Estimates for ideal, clean interfaces

Crystal	Method	Work of separation (WoS) [J/m2]
monoclinic CuAl(11-2) on a cubic MgPd(110) substrate	estimated r2SCAN+rVV10	2.68